Throughout this document, values are a machine-learned model's estimates of what the named functional would produce, not calculations or measurements. Some random noise has been added.

ML-r2SCAN puts the dopant segregation energy (positive if the dopant prefers the semiconductor interior to every interface site) for the F_i defect at the interface of Lu (hcp) on Si(110) (remark: an idealized interface) at -4.1 eV.
With the ML-r2SCAN functional, the interfacial work of separation (both surfaces relaxed, impurity retained by the one that binds it more strongly) for the Ir(001)/Y2O3(110) (bixbyite structure) stack with 1/2 ML of B between the layers (remark: not checked against measurements) works out to about 2.1 J/m².
The ML-HSE06 functional places the incremental interstitial binding energy for a monovacancy with one Te substituted in its first shell in Ge (Fd-3m) after capturing the Ti_i defect (remark: all defects neutral) at about 2.8 eV.
In ML-HSE06, the binding energy (energy released when two neutral defects form a neutral pair) associated with SiGe (F-43m) containing the Hf_Ge substitutional defect and substitutional Bi on the Ge site as nearest neighbours is about 0.3 eV.
Turning to bulk 2H-WS2 containing a single Zn atom replacing W and a vacant W site as nearest neighbours, the ML-HSE06 pair binding energy (neutral charge states, negative if unbound) amounts to about -0.37 eV.
The ML-HSE06 result for the pairwise binding energy of the 1NN complex of the Bi_Si substitutional defect with a single Ca atom replacing Si in SiGe, ordered as zinc blende (the real alloy is random) (remark: all defects neutral) is about 1.03 eV.
When the Au-on-Ga substitution in the first coordination shell of interstitial Sc in wurtzite GaN is treated with ML-HSE06, the binding energy (drop in energy from two distant neutral defects to one neutral pair) is 5.5 eV.
Within ML-HSE06, the binding energy (neutral pair relative to its separate neutral parts, positive if bound) for an extra Co atom between lattice sites with Ga on the Zr sublattice as its nearest neighbour in monoclinic ZrO2 comes to 4.2 eV.
For the energy of segregation (dopant at the optimal interface site minus dopant in the semiconductor) for one Pt atom in an interstitial position located at the SiGe3(001)/amorphous SiO2 boundary (remark: an idealized interface; a learned potential made the glass), the ML-r2SCAN value is about -0.8 eV.
Method: ML-r2SCAN+rVV10; property: relaxed separation energy per unit area; structure: the Tl(0001)/SnO2-ended BaSnO3(001) (cubic perovskite structure) interface with H at a coverage of 1.00 ML (remark: this method failed a lab check: a work of adhesion's change between two substrates); value: 0.3 J/m2.
Evaluating the defect binding energy (pair and separate parts all uncharged, positive means bound) for the nearest-neighbour pair of one Pd atom in place of a host Zr atom and the B_i defect in ZrSiO4 (I41/amd) with ML-HSE06 gives 8.2 eV.
